To the reader: each result here is what a machine-learned model estimates the named functional would give, not a calculation or measurement. Some random noise has been added.

In the ML-HSE06 description of a substitutional Au atom in the first coordination shell of an interstitial vanadium atom in diamond, the neutral binding energy (referenced to the two isolated neutral defects, positive if pairing is favoured) is 4.5 eV.
With the ML-HSE06 functional, the defect binding energy (pair and separate parts all uncharged, positive means bound) for the P_Se substitutional defect as a nearest neighbour of an added Cu atom on top of the layer in monolayer MoSe2 works out to 1.9 eV.
Based on ML-HSE06, the pair binding energy for the nearest-neighbour pair of C substituting for O and substitutional C on the Be site in wurtzite BeO (remark: all defects neutral) is estimated at 6.80 eV.
Next is the nearest-neighbour pair of one Pd atom in an interstitial position and a single Li atom replacing Ge in rutile GeO2, where ML-HSE06 puts the pair binding energy (energy of the isolated neutral defects minus that of the neutral pair) at 8.6 eV.
ML-HSE06 | the Cl interstitial adjacent to one As atom in place of a host O atom in α-Al2O3 | binding energy (energy released when two neutral defects form a neutral pair) | 1.92 eV
Entry for the Cl interstitial with one Zn atom in an interstitial position as its nearest neighbour in In0.5Ga0.5As, with In and Ga in alternate (001) planes (the real alloy is mostly random): ML-HSE06 pair dissociation energy (energy needed to split the neutral pair into isolated neutral defects) = 0.5 eV.
The ML-HSE06 pair dissociation energy (energy needed to split the neutral pair into isolated neutral defects) for the Ni interstitial and the Pt interstitial in adjacent positions in the quartz-type GeO2 lattice is 2.6 eV.
With ML-HSE06, the defect-defect binding energy for the nearest-neighbour pair of O at an interstitial site and Si substituting for As in AlAs (remark: all defects neutral) is 1.3 eV.
As for the nearest-neighbour pair of the Zn-on-B substitution and substitutional Sb on the B site in BN (P63/mmc), the pair stabilization energy (energy saved by combining two neutral defects into a neutral complex) with ML-HSE06 comes out at 4.7 eV.
If you need the binding energy (neutral pair relative to its separate neutral parts, positive if bound) for Si occupying one O site as a nearest neighbour of the Fe-on-Ge substitution in rutile GeO2, ML-HSE06 gives 1.3 eV.
In ML-HSE06, the defect binding energy (pair and separate parts all uncharged, positive means bound) associated with the Na interstitial immediately neighbouring one Ag atom in an interstitial position in WSe2 (P63/mmc) is 1.2 eV.
We consider a complex of the Br_S substitutional defect and the C-on-S substitution at nearest-neighbour separation in MoS2 (P63/mmc) (remark: all defects neutral), for which the ML-HSE06 defect-defect binding energy is about 1.16 eV.
[ML-HSE06] The pairwise binding energy for one S atom in place of a host O atom immediately neighbouring Pd at an interstitial site in Cu2O (Pn-3m) (remark: all defects neutral) is about 0.8 eV.
Going by ML-HSE06, the defect binding energy (pair and separate parts all uncharged, positive means bound) for the nearest-neighbour pair of Cl on the P sublattice and the B-on-In substitution in zinc-blende InP should be 0.9 eV.
For the 1NN complex of one F atom in place of a host N atom with the S_N substitutional defect in wurtzite GaN, we find the ML-HSE06 binding energy (cost of moving the two defects far apart, all species neutral) to be about 0.5 eV.
[ML-HSE06] The pair binding energy for Si at a site normally held by As immediately neighbouring a single Ni interstitial in zinc-blende GaAs (remark: all defects neutral) is 1.7 eV.
Modelling the In_Ce substitutional defect directly beside the Ce vacancy in CeO2 (Fm-3m) with ML-HSE06, one finds that the pair binding strength (energy by which the neutral pair lies below its separate neutral constituents) is -0.5 eV.
The value we adopt for the ML-HSE06 pair dissociation energy (energy needed to split the neutral pair into isolated neutral defects) of a vacancy on the Al sublattice in θ-Al2O3 after capturing S at an interstitial site is 8.58 eV.
